Machine-learning estimates, not calculations

- zinc-blende GaAs (F-43m), K on Ga's site next to Se on As's site: estimated hybrid DFT (HSE06) (remark: shallow levels aren't counted) acceptor level (0/-1) below E_c 1.06 eV
- ZrSiO4 (I41/amd), Br migration by the interstitial mechanism, zircon-type, charge -1: ML-predicted hybrid DFT (HSE06) migration barrier 0.14 eV
- quartz (SiO2) (P3221, #154), complex of Y on the Si site and H at an interstitial site: ML-predicted hybrid DFT (HSE06) E_b for Y_{Si}′ + H_{i}^{•} ⇌ (Y_{Si}-H_{i})^{×} (positive = bound) 2.27 eV
- alpha-quartz GeO2 (P3121, #152), complex of Sr on the Ge site and a vacancy on the O sublattice: surrogate hybrid DFT (HSE06) (remark: shallow levels aren't counted) double acceptor level (-1/-2) above E_v 4.23 eV
- A-La2O3, complex of Ca on the La site and Mo on the La site: ML-predicted hybrid DFT (HSE06) E_b for neutral defects (positive = bound) 3.5 eV
- cubic Y2O3 (Ia-3, #206), complex of Sc on the Y site and Se on the O site: estimated hybrid DFT (HSE06) (remark: shallow levels aren't counted) triple donor level (+3/+2) below E_c 5.08 eV
- BAs (F-43m), Be migration by the interstitial mechanism, zinc-blende, charge +2: ML-estimated DFT (r2SCAN) migration barrier 1.05 eV
- anatase (TiO2), complex of In on the Ti site and P on the O site: ML-estimated hybrid DFT (HSE06) E_b for neutral defects (positive = bound) 2.24 eV
- zinc-blende GaP (F-43m, #216), complex of Cd on the Ga site and Fe on the Ga site: ML-predicted hybrid DFT (HSE06) E_b for Cd_{Ga}′ + Fe_{Ga}′ ⇌ (Cd_{Ga}-Fe_{Ga})′′ (positive = bound) -0.31 eV
- α-Al2O3 (R-3c), Ca on Al's site next to interstitial N: ML-predicted hybrid DFT (HSE06) (remark: shallow levels aren't counted) acceptor level (0/-1) above E_v 3.39 eV
- wurtzite AlN (P63mc, #186), complex of As on the N site and P on the N site: ML-estimated hybrid DFT (HSE06) E_b for As_{N}^{•} + P_{N}^{•} ⇌ (As_{N}-P_{N})^{••} (positive = bound) 1.21 eV
- cubic Sc2O3 (Ia-3, #206), complex of Ca on the Sc site and N on the O site: ML-estimated hybrid DFT (HSE06) E_b for Ca_{Sc}′ + N_{O}′ ⇌ (Ca_{Sc}-N_{O})′′ (positive = bound) -0.47 eV
- polar orthorhombic HfO2 (Pca21, #29), complex of N on the O site and Mn at an interstitial site: estimated hybrid DFT (HSE06) E_b for N_{O}′ + Mn_{i}^{•••} ⇌ (N_{O}-Mn_{i})^{••} (positive = bound) 1.73 eV
- BN (F-43m), interstitial Cl next to interstitial H: estimated hybrid DFT (HSE06) E_b for Cl_{i}^{•} + H_{i}^{•} ⇌ (Cl_{i}-H_{i})^{••} (positive = bound) 0.11 eV
- zinc-blende CdTe (F-43m, #216), complex of Cd on the Te site and Hf on the Cd site: ML-estimated hybrid DFT (HSE06) E_b for Cd_{Te}^{×} + Hf_{Cd}^{••} ⇌ (Cd_{Te}-Hf_{Cd})^{••} (positive = bound) 0.45 eV
- wurtzite GaN (P63mc, #186), complex of C on the N site and Se on the N site: ML-estimated hybrid DFT (HSE06) E_b for n-type limit, E_F = E_c (positive = bound) 0.5 eV
- HfZrO4 (Pc, #7), migration of the Si interstitial, ordered ferroelectric, q=+2: estimated hybrid DFT (HSE06) migration barrier 1.72 eV
- zinc-blende ZnSe (F-43m), Cl on Se's site next to interstitial Cu: estimated hybrid DFT (HSE06) E_b for Cl_{Se}^{•} + Cu_{i}′ ⇌ (Cl_{Se}-Cu_{i})^{×} (positive = bound) 0.78 eV
- SiC (P63mc), Re migration by the vacancy mechanism, 4H, on C's site, paired with a vacancy of C, charge +2: ML-hybrid DFT (HSE06) migration barrier 4.83 eV
- molybdenite (MoS2) (P63/mmc, #194), complex of In on the Mo site and Sr on the Mo site: ML-estimated hybrid DFT (HSE06) E_b for In_{Mo}′ + Sr_{Mo}^{×} ⇌ (In_{Mo}-Sr_{Mo})′ (positive = bound) 0.73 eV
- wurtzite ZnO (P63mc), S on O's site next to Zr on Zn's site: ML-hybrid DFT (HSE06) E_b for n-type limit, E_F = E_c (positive = bound) -0.23 eV
- beta-Ga2O3 (C2/m), Mo on Ga's site next to Ti on Ga's site: surrogate hybrid DFT (HSE06) E_b for Mo_{Ga}^{×} + Ti_{Ga}^{×} ⇌ (Mo_{Ga}-Ti_{Ga})^{×} (positive = bound) 0.05 eV
- ZrO2 (P21/c, #14), vacancy-assisted diffusion of substitutional Zn on Zr sites, monoclinic, q=-6: ML-estimated hybrid DFT (HSE06) migration barrier 2.24 eV
- zinc-blende AlAs (F-43m, #216), complex of Ag on the Al site and N on the As site: ML-estimated hybrid DFT (HSE06) (remark: shallow levels aren't counted) double acceptor level (-1/-2) below E_c 0.96 eV
- bixbyite In2O3, complex of C on the O site and Cu at an interstitial site: estimated hybrid DFT (HSE06) E_b for C_{O}^{••} + Cu_{i}^{•} ⇌ (C_{O}-Cu_{i})^{•••} (positive = bound) -0.03 eV
- ZB InP, complex of Si on the P site and Ti on the In site: surrogate hybrid DFT (HSE06) E_b for E_F = E_v + E_g/2 (positive = bound) 0.6 eV
- β-Si3N4, complex of Ge on the Si site and P on the Si site: surrogate hybrid DFT (HSE06) E_b for Ge_{Si}^{×} + P_{Si}′ ⇌ (Ge_{Si}-P_{Si})′ (positive = bound) 0.29 eV
- GaSb (F-43m, #216), migration of the W interstitial, zinc-blende, q=+2: surrogate DFT (r2SCAN) migration barrier 1.17 eV
- C (Fd-3m), Ca on C's site next to Li on C's site: ML-predicted hybrid DFT (HSE06) (remark: shallow levels aren't counted) donor level (+1/0) above E_v 1.16 eV
- diamond-cubic Ge (Fd-3m), vacancy of Ge next to interstitial Cl: estimated hybrid DFT (HSE06) E_b for neutral defects (positive = bound) 2.54 eV
- InGaZnO4 (P2/m, #10), complex of Mn on the Zn site and a vacancy on the Zn sublattice, ordered alloy phase: estimated hybrid DFT (HSE06) E_b for Mn_{Zn}^{×} + V_{Zn}^{•} ⇌ (Mn_{Zn}-V_{Zn})^{•} (positive = bound) 0.75 eV